Estimates, from a fitted model

# ML-estimated highest phonon frequency [cm⁻¹]; ML-estimated enthalpy of formation ΔH_f [eV atom⁻¹]
Cs$_{3}$Cr$_{2}$O$_{4}$ (cesium chromium oxide) [P2$_{1}$/c, #14] | 676 -1.92
Na12Eu3B2I6Br18 | 385 -1.67
huntite-type Al$_{3}$B$_{4}$O$_{12}$Pr | 1376 -3.17
Fe$_{4}$MnSb$_{12}$ | 258 -0.10
Rb2TiH6 | 1770 -0.33
C$_{19}$Ge$_{14}$Zr$_{15}$ | 728 -0.51
As$_{2}$Ga$_{2}$SSe$_{5}$ | 372 -0.45
Al2Cd7 [Cmcm] | 193 0.02
Ge$_{3}$NaO$_{21}$Rh$_{3}$Sb$_{4}$ | 849 -1.58
BCN$_{3}$Zn | 2212 -0.46
Ti$_{2}$Nb$_{2}$C$_{3}$ (titanium niobium carbide) [C2/m, #12] | 690 -0.83
As$_{2}$Ca$_{6}$Cl$_{15}$P$_{3}$ | 480 -1.89
YbO$_{3}$ (ytterbium oxide) | 902 -2.34
CuN$_{2}$ (copper nitride) | 1635 0.54
C$_{2}$NiRb$_{2}$ | 1856 0.03
Eu$_{0.9}$Ca$_{0.1}$ intermetallic [Fm$\bar{3}$m, #225] | 117 -0.10